Values estimated by a neural network for possibly hypothetical materials (not simulated directly)

crystal, symmetry, case, method, specific surface energy [J m⁻²]
Cu2CdGeSe3S, Pmn21, (001) surface, ML-r²SCAN, 0.26